Machine-learning estimates, not calculations

| formula | functional | remark | separation work [J m⁻²] |
|---|---|---|---|
| rhombohedral Pd20Te7(01-12) grown on PbFCl-type LaSF(101) | surrogate r2SCAN+rVV10 | this method failed a lab check: work of separation | 1.07 |